1L SnO in contact with Pd (110) / ML-r2SCAN+rVV10 with HSE06 band edges (remark: this method failed a lab check) / E_c − E_F at the interface: 2.19 eV
MgTi4Fe5 in Fm-3m / ML-DFT-r2SCAN / predicted bandgap: 0.00 eV
Tl3LiW2Mo4S8 in P-1 / ML-DFT-r2SCAN / rigidity modulus: 25.2 GPa
PbTiO3/BaTiO3 heterojunction (substrate: Sr0.5Pb0.5Zr0.75Ge0.25O3(001)) / an ML model of a dielectric-dependent hybrid + spin-orbit coupling (remark: this method failed a lab check) / conduction band step from the first layer to the second layer: 0.00 eV
Ca3PdSr in Amm2 / ML-DFT-r2SCAN / predicted bandgap: 0.00 eV
amorphous Al63Zr24Co13 oxide / ML-r2SCAN+rVV10 (remark: a learned potential made the glass) / Young's modulus E: 145 GPa
amorphous Hf54W46 oxynitride with 14% N / ML-r2SCAN+rVV10 (remark: a learned potential made the glass) / Young's modulus E: 94 GPa
B4La3 in Immm / ML-DFT-PBEsol / enthalpy of formation: -0.29 eV per atom